README: all listed values are machine-learned estimates of what the stated method would give and should not be cited as calculations or measurements. Some random noise has been added.

What does ML-predicted r2SCAN+rVV10 give for the relaxed interfacial work of separation of Ag(111) on Ca-terminated CaSnO$_{3}$(010) with nitrogen at 0.38 monolayer coverage trapped beneath the film (remark: this method failed a lab check: a work of adhesion's change between two substrates)? 0.6 J/m².
Going by ML-predicted r2SCAN+rVV10, the work of separation for Sn(100) bonded to CoSi$_{2}$(111) with aluminum at an areal density of 13.9 nm^-2 in between (remark: this method has passed no lab check, and failed one on pairs that react) should be 1.4 J/m².
Within the ML-predicted r2SCAN+rVV10 approximation, the interfacial work of separation for the Bi(0001)/tungsten carbide-type TaN(10$\bar{1}$0) stack with zirconium at a dose of 8.9e14 cm^-2 between the layers (remark: this method has passed no lab check, and failed one on pairs that react) takes the value about 2.63 J/m².
The value we adopt for the ML-predicted r2SCAN meta-GGA relaxed adhesion energy (work per area to split the interface, minimized over which surface keeps the impurity) of ε-TaN-type TaN(11$\bar{2}$0) covered first with nitrogen at a coverage of 0.44 ML and then with Al(111) (remark: not checked against measurements) is about 1.8 J/m².
We report the ML-predicted r2SCAN+rVV10 interfacial work of separation (both surfaces relaxed, impurity retained by the one that binds it more strongly) for K-terminated KMgF$_{3}$(001) coated with V(110), with manganese at a coverage of 1/2 ML at the boundary (remark: this method failed a lab check: a work of adhesion's change between two substrates) as 0.52 J/m².
When TiN(001) in contact with CoSi(110) across an interface containing magnesium at an areal density of 1.8 nm^-2 (remark: not checked against measurements) is treated with ML-predicted r2SCAN meta-GGA, the relaxed work of separation (cost per unit area of detaching the film, with the impurity on the more favourable face) is 0.6 J/m².
The ML-predicted r2SCAN meta-GGA data give the relaxed interfacial work of separation for the CuAu(101)-on-4H-type SiC(10$\bar{1}$0) interface carrying 12.9 nitrogen atoms per square nanometre (remark: not checked against measurements) as 0.44 J/m².
When Au(001) on Al-terminated Nb$_{2}$AlC(0001) with 1.08 ML of hydrogen trapped beneath the film (remark: not checked against measurements) is treated with ML-predicted r2SCAN meta-GGA, the relaxed adhesion energy (work per area to split the interface, minimized over which surface keeps the impurity) is 1.0 J/m².
For the work of adhesion (energy per area to part the interface into relaxed surfaces, leaving the impurity where the energy is lower) for an overlayer of Al$_{3}$Sc(111) on IrO$_{2}$(110) with 3.3e14 atoms/cm² of fluorine at the buried interface (remark: this method has passed no lab check, and failed one on pairs that react), the ML-predicted r2SCAN+rVV10 value is about 3.60 J/m².
Next is the Pt(111)/B-terminated TiB$_{2}$(0001) junction incorporating hydrogen at a coverage of 0.56 ML (remark: not checked against measurements), where ML-predicted r2SCAN meta-GGA puts the relaxed film-substrate work of separation at about 0.9 J/m².
For an interface holding 6.2 hydrogen atoms per square nanometre between Mg(0001) and Ti$_{2}$N(111) (remark: not checked against measurements), the film-substrate work of separation (including relaxation, with the impurity remaining on the surface where it is more stable) expected from ML-predicted r2SCAN meta-GGA is 1.22 J/m².
Evaluating the work of separation for the interface between Pd(111) and α-cristobalite-type SiO$_{2}$(101) containing 0.83 ML of hydrogen (remark: this method failed a lab check: a work of adhesion's change between two substrates) with ML-predicted r2SCAN+rVV10 gives 0.41 J/m².
According to ML-predicted r2SCAN+rVV10, the relaxed separation work for Cu(111) on Ru-terminated RuSi(111) with oxygen impurities at 8.8e14 cm⁻² trapped beneath the film (remark: this method has passed no lab check, and failed one on pairs that react) equals 1.8 J/m².
Within ML-predicted r2SCAN+rVV10, the work of separation (relaxed separated slabs minus the joined interface, per unit area, with the impurity on its preferred side) for Sb(0001) deposited over oxygen at 2.29 monolayer coverage on Re-terminated ReB$_{2}$(0001) (remark: this method has passed no lab check, and failed one on pairs that react) comes to 0.3 J/m².
The value we adopt for the ML-predicted r2SCAN meta-GGA impurity-modified work of separation of an overlayer of Be(0001) on Ti-terminated TiB$_{2}$(0001) with 6.3 atoms/nm² of chlorine at the buried interface (remark: not checked against measurements) is about 0.1 J/m².
The predicted relaxed separation work (lower of the values for leaving the impurity on the film or on the substrate) for Pb(001) in contact with TiO2-terminated SrTiO$_{3}$(001) across an interface containing 5.8e14 oxygen atoms per square centimetre (remark: this method failed a lab check: a work of adhesion's change between two substrates), using ML-predicted r2SCAN+rVV10, is about 1.2 J/m².
ML-predicted r2SCAN meta-GGA | Ru(0001) on C-terminated W$_{2}$C(110) with 13.4 atoms of boron per square nanometre between them (remark: not checked against measurements) | relaxed work of separation | about 3.4 J/m²
